Surrogate-model predictions

Pnma TiB(001) on R-3c Ti2O3(0001); surrogate r²SCAN+rVV10; work per unit area to separate the interface into two free surfaces 3.05 J/m²
Pm-3m YPt3(110) on I41/amd CaCrO4(101); surrogate r²SCAN+rVV10 (remark: this method failed a lab check: work of separation); work per unit area to separate the interface into two free surfaces 1.94 J/m²
Im-3m Ta(100) on C2/m Lu2Si2O7(110); surrogate r²SCAN+rVV10 (remark: this method failed a lab check: work of separation); work per unit area to separate the interface into two free surfaces 1.84 J/m²
Lu (10-11)/Pt (110) stack; surrogate r²SCAN+rVV10; work per unit area to separate the interface into two free surfaces 5.95 J/m²
Ir3Si4 (100)/ScS (100) stack; surrogate r²SCAN+rVV10; work per unit area to separate the interface into two free surfaces 1.94 J/m²
NiSi (111)/KN3 (001) stack; surrogate r²SCAN+rVV10 (remark: this method failed a lab check: work of separation); work per unit area to separate the interface into two free surfaces 0.68 J/m²
Ti (10-11)/Ag (100) stack; surrogate r²SCAN+rVV10; work per unit area to separate the interface into two free surfaces 3.03 J/m²
Ir3Si (110)/Bi2O2S (110) stack; surrogate r²SCAN+rVV10 (remark: this method failed a lab check: work of separation); work per unit area to separate the interface into two free surfaces 1.92 J/m²
RbN3 (001)/YPtSb (100) stack; surrogate r²SCAN+rVV10; work per unit area to separate the interface into two free surfaces 0.83 J/m²
CuAu (101)/Mg-terminated KMgF3 (001) (cubic perovskite structure); surrogate r²SCAN+rVV10 (remark: this method failed a lab check: a work of adhesion's change between two substrates); reversible work per unit area to separate the interface into two free surfaces 0.53 J/m²
BaO2H2 (001)/Sr2NI (0001) stack; surrogate r²SCAN+rVV10; work per unit area to separate the interface into two free surfaces 0.24 J/m²
Na (110)/MgTi2O5 (110) stack; surrogate r²SCAN+rVV10 (remark: this method failed a lab check: work of separation); work per unit area to separate the interface into two free surfaces 0.81 J/m²
LaMg (100)/MoSi2 (110) stack; surrogate r²SCAN+rVV10; work per unit area to separate the interface into two free surfaces 2.67 J/m²
PdCu3 (100)/SrO (100) stack; surrogate r²SCAN+rVV10 (remark: this method failed a lab check: work of separation); work per unit area to separate the interface into two free surfaces 1.1 J/m²
P-3m1 SrMg2As2(10-11) on P4/nmm AcOCl(001); surrogate r²SCAN+rVV10; work per unit area to separate the interface into two free surfaces 0.41 J/m²
Zr2Si (101)/TiAlN2 (001) [rock salt (100)] stack; surrogate r²SCAN+rVV10; work per unit area to separate the interface into two free surfaces 2.1 J/m²